Estimates, from a fitted model

Properties of Pb2Pr2S7
ML-estimated Debye temperature: 213 K

The material of interest, ScCu4.76Ag0.24, has an ML-estimated Debye temperature of 334 K.